Machine-learning estimates, not calculations

Formula & Space group & Case & Theory & Remark & Result \\
\hline
beta-silicon carbide & - & Cl dopant on a C site adjacent to a Pd dopant on a Si site & surrogate hybrid DFT (HSE06) & shallow levels aren't counted & E_CBM - E(+/2+) 1.55 eV \\
anatase (titanium dioxide) & - & As dopant on an O site adjacent to an interstitial H atom & estimated hybrid DFT (HSE06) & shallow levels aren't counted & E(2+/4+) - E_VBM 2.27 eV \\
monoclinic HfO2 & P21/c & Ba on Hf's site next to Sr on Hf's site & ML-estimated hybrid DFT (HSE06) & shallow levels aren't counted & E(4−/2−) - E_VBM 2.27 eV \\
monoclinic zirconium dioxide & - & B dopant on a Zr site adjacent to a Hf dopant on a Zr site & surrogate hybrid DFT (HSE06) & shallow levels aren't counted & E(+/2+) - E_VBM 0.45 eV \\
CuAu-I ordered InGaAs2 & P-4m2 & Ag on Ga's site next to Ti on In's site, an ordered alloy & ML-estimated hybrid DFT (HSE06) & - & binding energy of the complex (Fermi energy at the conduction band edge, energy cost of separating the pair) 0.59 eV \\
corundum (aluminum oxide) & - & As dopant on an O site adjacent to a vacancy on the Al sublattice & ML-estimated hybrid DFT (HSE06) & - & binding energy of the complex ((As_{O}–V_{Al})^{2-} formed from As_{O}^{+} + V_{Al}^{3-}, energy cost of separating the pair) 2.89 eV \\
rutile tin dioxide & - & B dopant on a Sn site adjacent to a Nb dopant on a Sn site & ML-hybrid DFT (HSE06) & - & binding energy of the complex ((B_{Sn}–Nb_{Sn})^{+} formed from B_{Sn}^{0} + Nb_{Sn}^{+}, energy cost of separating the pair) 0.38 eV \\
sinoite (disilicon dinitride oxide) & - & F dopant on a N site adjacent to a Sc dopant on a Si site & surrogate hybrid DFT (HSE06) & - & binding energy of the complex ((F_{N}–Sc_{Si})^{+} formed from F_{N}^{2+} + Sc_{Si}^{-}, energy cost of separating the pair) 2.64 eV \\
wurtzite AlN & P63mc & O on N's site next to interstitial Na & ML-hybrid DFT (HSE06) & - & binding energy of the complex (neutral pair from neutral constituents, energy cost of separating the pair) 2.01 eV \\
CdTe & F-43m & Sb migration by the interstitial mechanism, zinc-blende, charge +5 & estimated DFT (r2SCAN) & - & migration barrier 1.54 eV \\
cubic diamond (carbon) & - & Sn substitutional adjacent to an interstitial Co atom & surrogate hybrid DFT (HSE06) & - & binding energy of the complex (neutral pair from neutral constituents, energy cost of separating the pair) 0.3 eV \\
hexagonal gallium nitride & - & Cd dopant on a Ga site adjacent to a La dopant on a Ga site & ML-hybrid DFT (HSE06) & shallow levels aren't counted & E(0/+) - E_VBM 0.1 eV \\
C-type scandia & - & N dopant on an O site adjacent to an interstitial Co atom & ML-hybrid DFT (HSE06) & shallow levels aren't counted & E_CBM - E(−/0) 0.59 eV \\
zincblende zinc sulphide & - & As dopant on a Zn site adjacent to an interstitial Na atom & ML-hybrid DFT (HSE06) & - & binding energy of the complex (neutral pair from neutral constituents, energy cost of separating the pair) 2.02 eV \\
monoclinic gallium(III) oxide & - & Ti dopant on a Ga site adjacent to an interstitial Cu atom & ML-estimated hybrid DFT (HSE06) & - & binding energy of the complex ((Ti_{Ga}–Cu_{i})^{-} formed from Ti_{Ga}^{0} + Cu_{i}^{-}, energy cost of separating the pair) 0.26 eV \\
zincblende Si0.5Ge0.5 & - & N dopant on a Ge site adjacent to an interstitial O atom, modeled as an ordered alloy & ML-predicted hybrid DFT (HSE06) & - & binding energy of the complex (neutral pair from neutral constituents, energy cost of separating the pair) 0.88 eV \\
ceria (CeO2) & Fm-3m & Al on Ce's site next to Sn on Ce's site & ML-estimated hybrid DFT (HSE06) & shallow levels aren't counted & E_CBM - E(+/2+) 2.87 eV \\
β-silicon nitride & - & C interstitial migration, 2+ charge state & surrogate DFT (r2SCAN) & - & migration barrier 1.04 eV \\
zincblende gallium phosphide & #216 & As dopant on a P site adjacent to a Ba dopant on a Ga site & surrogate hybrid DFT (HSE06) & - & binding energy of the complex (neutral pair from neutral constituents, energy cost of separating the pair) 0.1 eV \\
h-boron nitride & #194 & Sb dopant on a B site adjacent to an interstitial O atom & ML-predicted hybrid DFT (HSE06) & shallow levels aren't counted & E(2−/−) - E_VBM 4.68 eV \\
HfSiO4 & I41/amd & La on Si's site next to Sr on Hf's site & ML-estimated hybrid DFT (HSE06) & - & binding energy of the complex ((La_{Si}–Sr_{Hf})^{2+} formed from La_{Si}^{+} + Sr_{Hf}^{+}, energy cost of separating the pair) 0.9 eV \\
magnesium oxide (MgO) & #225 & Lu dopant on a Mg site adjacent to an interstitial C atom & ML-predicted hybrid DFT (HSE06) & - & binding energy of the complex ((Lu_{Mg}–C_{i})^{+} formed from Lu_{Mg}^{+} + C_{i}^{0}, energy cost of separating the pair) 0.35 eV \\
α-quartz SiO2 & P3221 & As on Si's site next to Hf on Si's site & surrogate hybrid DFT (HSE06) & - & binding energy of the complex (Fermi energy at mid-gap, energy cost of separating the pair) 0.26 eV \\
wurtzite zinc oxide & #186 & Ni dopant on a Zn site adjacent to a vacancy on the O sublattice & ML-hybrid DFT (HSE06) & - & binding energy of the complex (Fermi energy at the valence band edge, energy cost of separating the pair) -0.07 eV \\
2H-tungsten disulfide & - & Mo dopant on a W site adjacent to a Re dopant on a W site & surrogate hybrid DFT (HSE06) & - & binding energy of the complex ((Mo_{W}–Re_{W})^{0} formed from Mo_{W}^{0} + Re_{W}^{0}, energy cost of separating the pair) -0.12 eV \\
hexagonal germania & - & Cl dopant on an O site adjacent to a Mg dopant on a Ge site & surrogate hybrid DFT (HSE06) & shallow levels aren't counted & E(−/0) - E_VBM 2.35 eV \\
zinc-blende ZnSe & F-43m & C on Zn's site next to interstitial N & ML-estimated hybrid DFT (HSE06) & - & binding energy of the complex (neutral pair from neutral constituents, energy cost of separating the pair) 1.95 eV \\
diamond-cubic germanium & - & K interstitial migration, 1+ charge state & ML-DFT (r2SCAN) & - & migration barrier 1.33 eV \\
zincblende gallium arsenide & - & Na dopant on a Ga site adjacent to a Si dopant on an As site & surrogate hybrid DFT (HSE06) & shallow levels aren't counted & E(0/+) - E_VBM 0.04 eV \\
zincblende indium phosphide & #216 & Ga dopant on a P site adjacent to a Na dopant on an In site & ML-predicted hybrid DFT (HSE06) & shallow levels aren't counted & E(−/0) - E_VBM 0.76 eV \\
diamond cubic Si & Fd-3m & interstitial C next to interstitial Cl & surrogate hybrid DFT (HSE06) & - & binding energy of the complex ((C_{i}–Cl_{i})^{-} formed from C_{i}^{-} + Cl_{i}^{0}, energy cost of separating the pair) 2.23 eV \\
ordered Hf0.5Zr0.5O2 & #7 & Sc dopant on a Hf site adjacent to an interstitial Na atom, modeled as an ordered alloy & ML-hybrid DFT (HSE06) & - & binding energy of the complex (Fermi energy at the conduction band edge, energy cost of separating the pair) 0.12 eV \\